Rough figures, taken from calculations and perturbed at random

formula  space group  case  theory  remark  result
ordered Hf0.5Zr0.5O2  Pc, No. 7  La-N pair (LaZr–NO), an ordered alloy  approximate DFT-HSE06  La_Zr–N_O(+4) has rearranged away from the named sites; La_Zr–N_O(+4) may not be converged  E_c − ε(4+/2+) 4.25 eV
4H-SiC  P63mc, No. 186  N-vacancy pair (NC–VC)  approximate DFT-HSE06  -  E_c − ε(3+/2+) 2.28 eV